Neural-network predictions for real and hypothetical materials (not first-principles results)

Calculations on the LaAlxY1−xO3 (x = 0.25)/La0.5Y0.5Sc0.5In0.5O3 heterojunction, strained to SrZrO3 (001) with an ML model of a dielectric-dependent hybrid+SOC (remark: this method failed a lab check) yield a VBO (LaAl0.25Y0.75O3 − La0.5Y0.5Sc0.5In0.5O3) of 0.01 eV.
Calculations on the KNbO3/BaSnO3 heterojunction, strained to SrTiO3 (001) with an ML model of a dielectric-dependent hybrid+SOC (remark: this method failed a lab check) yield a VBO (KNbO3 − BaSnO3) of 0.44 eV.
With an ML model of a dielectric-dependent hybrid+SOC, we obtain for β-Al0.25Ga1.75O3/β-Al0.5In0.5GaO3 on β-AlGaO3(001) (remark: this method failed a lab check) a VBO (β-Al0.25Ga1.75O3 − β-Al0.5In0.5GaO3) of -0.32 eV.
With an ML model of a dielectric-dependent hybrid+SOC, we obtain for the LaScO3/BaxPb1−xHfO3 (x = 0.5) heterojunction, strained to SrZr0.5Ti0.5O3 (001) (remark: this method failed a lab check) a VBO (LaScO3 − Ba0.5Pb0.5HfO3) of -0.46 eV.
With an ML model of a dielectric-dependent hybrid+SOC, we obtain for the LaxY1−xScO3 (x = 0.5)/LaAlxY1−xO3 (x = 0.75) heterojunction, strained to AgNbO3 (001) (remark: this method failed a lab check) a VBO (La0.5Y0.5ScO3 − LaAl0.75Y0.25O3) of 0.00 eV.
With an ML model of a dielectric-dependent hybrid+SOC, we obtain for the LaAlxY1−xO3 (x = 0.5)/BaSnO3 heterojunction, strained to Ba0.5Pb0.5TiO3 (001) (remark: this method failed a lab check) a VBO (LaAl0.5Y0.5O3 − BaSnO3) of 0.64 eV.
Calculations on the LaGaO3/SrSnxTi1−xO3 (x = 0.5) heterojunction, strained to Sr0.5Pb0.5HfO3 (001) with an ML model of a dielectric-dependent hybrid+SOC (remark: this method failed a lab check) yield a VBO (LaGaO3 − SrSn0.5Ti0.5O3) of 0.22 eV.
With an ML model of a dielectric-dependent hybrid+SOC, we obtain for the β-AlxIn1−xGaO3 (x = 0.5)/β-AlxIn1−xGaO3 (x = 0.75) heterojunction, strained to β-Al0.5Ga1.5O3 (−201) (remark: this method failed a lab check) a VBO (β-Al0.5In0.5GaO3 − β-Al0.75In0.25GaO3) of 0.38 eV.
With an ML model of a dielectric-dependent hybrid+SOC, we obtain for β-AlGaO3/β-Al1.5Ga0.5O3 on β-Ga2O3(010) (remark: this method failed a lab check) a VBO (β-AlGaO3 − β-Al1.5Ga0.5O3) of 0.13 eV.
Calculations on the β-AlInxGa1−xO3 (x = 0.5)/β-Al1.5In0.25Ga0.25O3 heterojunction, strained to β-Ga2O3 (001) with an ML model of a dielectric-dependent hybrid+SOC (remark: this method failed a lab check) yield a VBO (β-AlIn0.5Ga0.5O3 − β-Al1.5In0.25Ga0.25O3) of 0.34 eV.
With an ML model of a dielectric-dependent hybrid+SOC, we obtain for the AgSbO3/SrZrxTi1−xO3 (x = 0.75) heterojunction, strained to La0.5Y0.5ScO3 (001) (remark: this method failed a lab check) a VBO (AgSbO3 − SrZr0.75Ti0.25O3) of 0.89 eV.
Calculations on Sr0.5Pb0.5SnO3/Sr0.5Ca0.5HfO3 on BaSn0.5Ge0.5O3(001) with an ML model of a dielectric-dependent hybrid+SOC (remark: this method failed a lab check) yield a VBO (Sr0.5Pb0.5SnO3 − Sr0.5Ca0.5HfO3) of 0.93 eV.
With an ML model of a dielectric-dependent hybrid+SOC, we obtain for the Ba0.5Ca0.5Hf0.25Sn0.75O3/SrxPb1−xHfO3 (x = 0.5) heterojunction, strained to LaAlO3 (001) (remark: this method failed a lab check) a VBO (Ba0.5Ca0.5Hf0.25Sn0.75O3 − Sr0.5Pb0.5HfO3) of -1.61 eV.
With an ML model of a dielectric-dependent hybrid+SOC, we obtain for La0.5Y0.5Al0.25Ga0.75O3/BiAl0.25Sc0.75O3 on SrHfO3(001) (remark: this method failed a lab check) a VBO (La0.5Y0.5Al0.25Ga0.75O3 − BiAl0.25Sc0.75O3) of -0.79 eV.
With an ML model of a dielectric-dependent hybrid+SOC, we obtain for the SrZrxSn1−xO3 (x = 0.75)/BaZrO3 heterojunction, strained to YLuO3 (001) (remark: this method failed a lab check) a VBO (SrZr0.75Sn0.25O3 − BaZrO3) of -0.18 eV.
With an ML model of a dielectric-dependent hybrid+SOC, we obtain for the Y0.5Bi0.5Al0.25In0.75O3/BaxSr1−xTiO3 (x = 0.5) heterojunction, strained to LaScO3 (001) (remark: this method failed a lab check) a VBO (Y0.5Bi0.5Al0.25In0.75O3 − Ba0.5Sr0.5TiO3) of 0.45 eV.
With an ML model of a dielectric-dependent hybrid+SOC, we obtain for the β-Al0.5In0.25Ga1.25O3/β-(AlxGa1−x)2O3 (x = 0.25) heterojunction, strained to β-Al0.75Ga1.25O3 (−201) (remark: this method failed a lab check) a VBO (β-Al0.5In0.25Ga1.25O3 − β-Al0.5Ga1.5O3) of 0.24 eV.
With an ML model of a dielectric-dependent hybrid+SOC, we obtain for PbHfO3/CaHf0.25Sn0.75O3 on BiScO3(001) (remark: this method failed a lab check) a VBO (PbHfO3 − CaHf0.25Sn0.75O3) of 1.44 eV.
Calculations on the β-AlInxGa1−xO3 (x = 0.25)/β-(AlxGa1−x)2O3 (x = 0.75) heterojunction, strained to β-Al1.5In0.25Ga0.25O3 (001) with an ML model of a dielectric-dependent hybrid+SOC (remark: this method failed a lab check) yield a VBO (β-AlIn0.25Ga0.75O3 − β-Al1.5Ga0.5O3) of 0.20 eV.
With an ML model of a dielectric-dependent hybrid+SOC, we obtain for the SrxPb1−xHfO3 (x = 0.5)/BiScO3 heterojunction, strained to BaSn0.5Ti0.5O3 (001) (remark: this method failed a lab check) a VBO (Sr0.5Pb0.5HfO3 − BiScO3) of 0.06 eV.
Calculations on the β-Ga2O3/β-(AlxIn1−x)2O3 (x = 0.75) heterojunction, strained to β-Al0.25In0.5Ga1.25O3 (010) with an ML model of a dielectric-dependent hybrid+SOC (remark: this method failed a lab check) yield a VBO (β-Ga2O3 − β-Al1.5In0.5O3) of 0.29 eV.
With an ML model of a dielectric-dependent hybrid+SOC, we obtain for the CaZrO3/CaxPb1−xSnO3 (x = 0.5) heterojunction, strained to Ba0.5Pb0.5SnO3 (001) (remark: this method failed a lab check) a VBO (CaZrO3 − Ca0.5Pb0.5SnO3) of -1.02 eV.
With an ML model of a dielectric-dependent hybrid+SOC, we obtain for the LaxY1−xAlO3 (x = 0.5)/Y0.5Bi0.5Al0.25Sc0.75O3 heterojunction, strained to SrTiO3 (001) (remark: this method failed a lab check) a VBO (La0.5Y0.5AlO3 − Y0.5Bi0.5Al0.25Sc0.75O3) of -1.16 eV.
Calculations on the BaxPb1−xZrO3 (x = 0.5)/LaScO3 heterojunction, strained to La0.5Bi0.5In0.5Y0.5O3 (001) with an ML model of a dielectric-dependent hybrid+SOC (remark: this method failed a lab check) yield a VBO (Ba0.5Pb0.5ZrO3 − LaScO3) of 0.44 eV.
With an ML model of a dielectric-dependent hybrid+SOC, we obtain for the β-Al1.5In0.25Ga0.25O3/β-Al0.75In0.5Ga0.75O3 heterojunction, strained to β-Al0.75Ga1.25O3 (−201) (remark: this method failed a lab check) a VBO (β-Al1.5In0.25Ga0.25O3 − β-Al0.75In0.5Ga0.75O3) of -0.51 eV.
With an ML model of a dielectric-dependent hybrid+SOC, we obtain for β-Ga2O3/β-AlGaO3 on β-AlIn0.5Ga0.5O3(010) (remark: this method failed a lab check) a VBO (β-Ga2O3 − β-AlGaO3) of 0.02 eV.
Calculations on the β-(AlxGa1−x)2O3 (x = 0.75)/β-Ga2O3 heterojunction, strained to β-Al0.25Ga1.75O3 (001) with an ML model of a dielectric-dependent hybrid+SOC (remark: this method failed a lab check) yield a VBO (β-Al1.5Ga0.5O3 − β-Ga2O3) of -0.26 eV.
Calculations on the β-AlxIn1−xGaO3 (x = 0.75)/β-Al1.5In0.25Ga0.25O3 heterojunction, strained to β-Al0.25Ga1.75O3 (−201) with an ML model of a dielectric-dependent hybrid+SOC (remark: this method failed a lab check) yield a VBO (β-Al0.75In0.25GaO3 − β-Al1.5In0.25Ga0.25O3) of 0.24 eV.
With an ML model of a dielectric-dependent hybrid+SOC, we obtain for Ba0.5Sr0.5Ti0.5Ge0.5O3/La0.5Bi0.5ScO3 on NaTa0.5Sb0.5O3(001) (remark: this method failed a lab check) a VBO (Ba0.5Sr0.5Ti0.5Ge0.5O3 − La0.5Bi0.5ScO3) of -1.06 eV.
With an ML model of a dielectric-dependent hybrid+SOC, we obtain for the LaScxIn1−xO3 (x = 0.75)/NaSbO3 heterojunction, strained to CaTiO3 (001) (remark: this method failed a lab check) a VBO (LaSc0.75In0.25O3 − NaSbO3) of 1.13 eV.
Calculations on the SrZrxTi1−xO3 (x = 0.75)/KTaO3 heterojunction, strained to PbHfO3 (001) with an ML model of a dielectric-dependent hybrid+SOC (remark: this method failed a lab check) yield a VBO (SrZr0.75Ti0.25O3 − KTaO3) of -0.31 eV.
With an ML model of a dielectric-dependent hybrid+SOC, we obtain for the KxAg1−xTaO3 (x = 0.5)/BiGaO3 heterojunction, strained to K0.5Ag0.5TaO3 (001) (remark: this method failed a lab check) a VBO (K0.5Ag0.5TaO3 − BiGaO3) of -0.71 eV.